Formula & Space group & Case & Functional & Remark & Result \\
\hline
Mo2C (111) deposited on Tm (10-10) & - & - & ML-r²SCAN+rVV10 & this method failed a lab check & work of separation 3.86 J/m² \\
Ba3Cu13Ni5Pt12 & R-3m & - & ML-r²SCAN & - & bulk modulus 136 GPa \\
Sb in Cu at 800 K & - & - & ML-r²SCAN & - & free energy of segregation to grain boundaries -0.71 eV \\
In6MnPt5 & Immm & - & ML-r²SCAN & - & plasma frequency 5.60 eV \\
CaIn2P6Os6 & P-1 & (01-1) surface & ML-r²SCAN & - & work function 4.40 eV \\
HfO4Se & P-1 & - & ML-DD-RSH-CAM with spin-orbit coupling & - & estimated band gap 6.46 eV \\
PdPt2Zn8 & Immm & - & ML-r²SCAN & - & energy of formation -0.39 eV/atom \\
MgNiPt4Zn4 & P2_1/m & (001) slab & ML-r²SCAN & - & work function 4.58 eV \\
CaCoLa3 & Pm-3m & - & ML-r²SCAN & - & energy of formation 0.04 eV/atom \\
non-crystalline As8Sb22Te70 & - & - & an ML model of a learned potential & - & density 5.98 g/cm³ \\
Ag4HfNi2Pd2 & Imma & (211) slab & ML-RPBE & - & adsorption energy of CO by RPBE -1.39 eV \\
Mo (111)–ML MoSSe (Se side down) interface & - & - & ML-r²SCAN+rVV10 & - & unrelaxed work of separation 1.58 J/m² \\
Fd-3m MgCu2(111) on R-3m Ca2PI(0001) & - & - & ML-r²SCAN+rVV10 with HSE06 band edges & this method failed a lab check & electron barrier 0.92 eV \\
Mg2Ga2PN5 & Pc & P on N's site, in the growth that favours it most & ML-r²SCAN with HSE06 band edges & further charges may be stable & formation energy with Fermi level in mid gap 2.78 eV \\
non-crystalline Ge58Si10S32 & - & - & ML-r²SCAN+D3 & a learned potential made the glass & estimated gap without tail states 1.39 eV \\
Au9Ba5Sn2Sr2 & C2/m & - & ML-r²SCAN & - & estimated band gap 0.00 eV \\
lanthanum orthoborate & R-3c & oxygen-site chlorine, at the defect's most favorable μ limit & ML-r²SCAN with HSE06 band edges & further charges may be stable & formation energy with Fermi level in mid gap 2.12 eV \\
GeSbSe3 & R-3 & (10-14) slab, from the bulk band edges & ML-r²SCAN+rVV10 & - & ionization energy 5.00 eV \\
BaHf3C2N2 & R-3m & (01-18) surface & ML-r²SCAN & - & adsorption energy of F by r2SCAN -1.85 eV \\
AgNbO3/PbZrO3, coherently strained to (001)-oriented KTaO3 & - & - & an ML model of a dielectric-dependent hybrid + SOC & this method failed a lab check & electron barrier from the first layer into the second 0.97 eV \\
Cd2MnF5·H2O & Cmcm & (010) slab, from the bulk band edges & ML-r²SCAN+U+rVV10 & - & ionization energy 6.46 eV \\
In0.375Al0.625As/In0.5Al0.5As on In0.375Al0.625As(001) & - & - & ML-HSE06 + SOC & this method failed a lab check & electron barrier from the first layer into the second -0.19 eV \\
BaSrAl8Pt6Sb2 & P4mm & - & ML-r²SCAN & - & shear modulus 39.4 GPa \\
two-layer NiBr2O4 & - & - & ML-r²SCAN+rVV10 & this method failed a lab check & work of separation 0.389 J/m² \\